Estimates, from a fitted model

Columns: ML-estimated band gap [eV]; ML-estimated melting point T_m [K]; ML-estimated volume per atom [Å³/atom]
CrBi2Br2O11, 2.7 760 14.8
TlCrTe2, 0.08 1100 28
Rb2WI6 (Fm-3m, no. 225), 1.0 810 40
CuTi2(PO5)2 (P21/c, no. 14), 2.7 1400 11.7
NiH5C5O6, 3.7 530 10.1
Ba0.43Sr0.57MoO4, 4.5 1700 15.3
Cd0.91Cu0.09S, 2.1 1400 24
Ga2P, 1.1 890 20
Gd0.99Sc1.01Se3, 1.2 1700 24
Ca0.75Sr0.25Al2B2O7, 6.7 1700 12.6
SeI, 1.7 390 36
KAlS2, 4.5 1300 25
Cs4MgC7S6N7, 4.7 540 24
LaH0.736F0.184I2, 3.9 1000 32
Ge0.1Si0.9O2, 7.7 1400 12.8
LiIn0.3Ga0.7Te2, 1.8 940 30
CsCl0.9Br0.1, 7.8 900 36
Ge2S0.92O0.08, 1.3 800 22
HgGa4As4S, 1.1 1200 23
HfSe1.27S0.73, 1.4 1700 24
Al0.71Ga0.29As (P63mc, no. 186), 2.2 1600 23
Cs3Bi1.5Sb0.5Br9, 2.5 960 38
LaBr2.1Cl0.9, 5.9 1100 30
Cu10Ge2Se9, 1.1 1100 19.2
CeAlS3, 2.0 1600 21
Sn0.02Si0.98Sb, 1.2 860 27
S0.7Se0.3 (P3221, no. 154), 2.4 400 26
Cs0.85Rb0.15NiCl3, 3.4 980 26
Tb(CsS)3, 3.3 1200 36
Sr2FeCo0.1Mg0.9O5.89 (I4/m), 1.0 1600 11.8
CsMn0.3Ge0.7I3, 1.9 780 42
CeFe3Ga4O12, 2.2 1600 10.6